However they are worded, all statements below give machine-learned estimates of the named method's results, not calculations or measurements. Some random noise has been added.

Applied to the W adatom and a single Pt adatom in adjacent positions in the ML molybdenum disulfide lattice, estimated DFT-HSE06 gives the neutral complex binding energy as 1.55 eV.
Evaluating the association energy for neutral defects (positive if bound) for a F interstitial paired with a Ni interstitial (Fᵢ–Niᵢ) in Mg1 O1 with estimated DFT-HSE06 gives about 4.6 eV.
Estimated DFT-HSE06 predicts the E<sub>b</sub> (positive means attraction) for neutral pair from neutral constituents for a V<sub>Ca</sub>-B<sub>i</sub> pair in fluorite calcium fluoride to be 12.0 eV.
The binding energy for neutral defects (positive if bound) obtained with estimated DFT-HSE06 for a complex of Pt replacing B and a Zn interstitial in zincblende BAs is 1.3 eV.
With exchange and correlation described by estimated DFT-HSE06, the binding energy (positive if they attract) (between neutral defects) for a pair made of O-site Bi and Hf-site Na in monoclinic hafnium dioxide (P21/c, no. 14) is about 5.9 eV.
System: a complex of a carbon vacancy and an interstitial ruthenium atom (V_C–Ru_i) in 4H-silicon carbide (P63mc, no. 186); functional: estimated DFT-HSE06; binding energy (positive if they attract) (between neutral defects): about 5.7 eV.
